Example 2.3. Ce5Si4 has an ML-estimated temperature of fusion of 1694 K.